Output of a DFT surrogate for real and hypothetical materials (not first-principles results):

Q: What does ML-r2SCAN give for CaF6Sb (C2/m)?
A: The mean electron effective mass is 3.0 m_e.

Task: estimate the ML-r2SCAN result for the (01-12) surface plane of InO3Sc (R-3).
Answer: surface energy 1.32 J/m2

Q: What does ML-r2SCAN give for S in Cu at 500 K?
A: The free energy of segregation to grain boundaries is -1.00 eV.

Task: estimate the ML-r2SCAN result for Ag6BaCa2 (P6/mmm).
Answer: plasma frequency 4.75 eV